Estimated by a model fitted to DFT

Crystal, Space group, System, Functional, Result
cubic BN, -, one Be atom in place of a host B atom and a single F atom replacing N on neighbouring sites, ML-predicted HSE06, binding energy of the complex formed via Be_B(-1) + F_N(+1) → Be_B–F_N(0) 1.58 eV
monoclinic HfO2, P21/c, nearest-neighbor pair of interstitial N and substitutional Lu on the Hf sublattice, ML-predicted HSE06, "binding energy, neutral complex from neutral partners 2.58 eV"
tetragonal SrTiO3, I4/mcm, 1NN complex of Mn substituting for Sr with N occupying one O site, ML-predicted HSE06, binding energy evaluated at the host's own trapped hole's level 0.24 eV
β-Si3N4, P63/m, complex of B on the Si sublattice and a single Ca atom replacing Si at nearest-neighbour separation, ML-predicted HSE06, complex binding energy for total charge -3 -0.82 eV
beta-Ga2O3, -, nearest-neighbour configuration of Ti at a site normally held by Ga and Fe occupying one Ga site, estimated HSE06, binding energy of the pair in charge state +1 0.05 eV
diamond cubic Si, Fd-3m, nearest-neighbor pair of a Fe interstitial and a missing Si atom, estimated HSE06, pair binding energy (v_Si(-1) + Fe_i(+1) → v_Si–Fe_i(0)) 2.1 eV
monoclinic ZrO2, P21/c, one Mo atom in place of a host Zr atom in the first coordination shell of a single In atom replacing Zr, ML-estimated HSE06, binding energy (Fermi level at the host's own trapped hole's level) -0.03 eV
alpha-quartz SiO2, -, Br_O-F_O pair, surrogate HSE06, reaction energy gain for Br_O(+1) + F_O(+1) → Br_O–F_O(+2) -0.47 eV
A-La2O3, -, Y occupying one La site with the Be_i defect as its nearest neighbour, ML-estimated HSE06, binding energy with pair and constituents neutral 0.18 eV
zinc-blende SiGe, F-43m, "first-neighbour pair formed by Ni at an interstitial site and As on the Si sublattice, an ordered alloy", surrogate HSE06, neutral-state association energy 0.08 eV
wurtzite ZnO, P63mc, Li replacing a Zn atom paired with a Zr atom occupying a Zn site, ML-estimated HSE06, neutral binding energy 3.51 eV
4H-SiC, -, In on the C sublattice in the first coordination shell of one Sb atom in place of a host Si atom, ML-HSE06, binding energy (positive if they attract) (In_C(-1) + Sb_Si(+1) → In_C–Sb_Si(0)) 0.51 eV
zinc-blende GaAs, F-43m, "Ge on Ga's site next to interstitial vanadium (V, which isn't a vacancy)", ML-HSE06 hybrid DFT, pair binding energy for neutral defects (> 0 is attractive) 0.26 eV
rutile SnO2, -, Si on the Sn site paired with a Co atom at an interstitial site, ML-predicted HSE06, binding energy (positive if they attract) (Fermi level at the valence band's top) 0.59 eV
alpha-quartz GeO2, -, F_O-Mn_i complex, estimated HSE06, binding energy (positive if they attract) (F_O(-1) + Mn_i(+1) → F_O–Mn_i(0)) 2 eV
rutile TiO2, -, Ge on Ti's site next to interstitial Be, ML-estimated HSE06, binding energy with the Fermi level at mid-gap 0.11 eV